Properties predicted by machine learning.

Calculations on the (110) surface of Nb₁₇ScF₉ (Cm) with ML-r²SCAN yield a surface energy of 1.40 J/m².

With ML-r²SCAN, we obtain for the (001) surface of Mg₂Cu₂O₃ (P4̄m2) a surface energy of 0.81 J/m².

With ML-r²SCAN, we obtain for AlSr on amorphous HfO2 (remark: a learned potential made the glass; this method failed a lab check) an effective work function of 3.24 eV.

With ML-r²SCAN, we obtain for the (011̄2) surface of Sb₁₅NbS₃₂ (R3̄m) a surface energy of 0.18 J/m².

With ML-r²SCAN with HSE06's shift, we obtain for non-crystalline 86.4SiO₂–9.7Al₂O₃–2.8B₂O₃–1.1P₂O₅ (mol%) (remark: a learned potential made the glass; this method failed a lab check) an estimated Tauc gap of 7.21 eV.

With ML-r²SCAN, we obtain for MgNi4GeIr2 (R-3m) a plasma frequency of 4.03 eV.

With ML-r²SCAN, we obtain for Ag3BiSiO5 (P-4) an estimated band gap of 1.27 eV.

With ML-r²SCAN, we obtain for the (001) surface of ThLaSi₂ (C2/c) a work function of 2.52 eV.

With ML-r²SCAN+rVV10 with HSE06 band edges, we obtain for P63/mmc Zr2N2S(0001) on Pnma BaCu2Se2(101) a valence offset (film less substrate) of -0.86 eV.

With ML-r²SCAN, we obtain for the (112̄0) surface of BiNd₃Te₆ (R3̄) a surface energy of 0.42 J/m².

With ML-HSE06, we obtain for the (21̄1̄3) surface of HfLi₈Se₆ (R3̄) (from the bulk band edges) an ionization potential of 5.40 eV.

With ML-r²SCAN, we obtain for Al₂SrSe₄ (Fddd) a mean electron effective mass of 0.53 electron masses.

With ML-r²SCAN+rVV10, we obtain for amorphous Nb53N25Si16H6 at 2.748 g/cm³ (remark: a learned potential made the glass) a Young's modulus of 242 GPa.

With ML-HSE06, we obtain for C₁₅H₁₂O₄ (P2₁) an estimated band gap of 3.60 eV.

Calculations on non-crystalline Al₀.₅₈B₀.₂₁Si₀.₂₁O₁.₀₈₉N₀.₃₄₄ with ML-r²SCAN with HSE06's shift (remark: a learned potential made the glass; this method failed a lab check) yield an estimated Tauc gap of 5.45 eV.

With ML-r²SCAN, we obtain for c-BN (001) with a Zr₅Si₃ overlayer an interface energy of 3.40 J/m².

Calculations on Fm-3m YB12(111) on P42/mnm TiO2(100) with ML-r²SCAN+rVV10 (remark: this method failed a lab check) yield a work of separation of 2.08 J/m².

With an ML model of a dielectric-dependent hybrid + spin-orbit coupling, we obtain for a BaTi₀.₇₅Ge₀.₂₅O₃/SrHfO₃ heterostructure, coherently strained to (001)-oriented KTaO₃ (remark: this method failed a lab check) a hole barrier from the first layer into the second of 0.65 eV.

Calculations on CsSi₂Cl₅ (I4/mcm) with ML-r²SCAN+rVV10 yield a hole mass of 3.4 m_e.

Calculations on non-crystalline C₃₉B₄₁N₁₇Sn₃ (2.987 g/cc) with ML-r²SCAN (remark: a learned potential made the glass) yield a static dielectric constant of 12.3.

Calculations on a film of Cu (001) on ZrO₂ (1̄11) (baddeleyite type) with ML-r²SCAN+rVV10 with HSE06 band edges yield an electron barrier of 1.43 eV.

Calculations on InAcLi₂Se₄ (Ama2) with ML-r²SCAN and HSE06 yield a static dielectric constant of 12.2.

With ML-r²SCAN with HSE06 band edges, we obtain for diamond (111) with a La₃Sn₇ overlayer (remark: this method failed a lab check) an electron barrier of 4.05 eV.

Calculations on a Cd (101̄0) contact to single-layer InSe with ML-r²SCAN+rVV10 with HSE06 band edges (remark: this method failed a lab check) yield an electron barrier of 0.14 eV.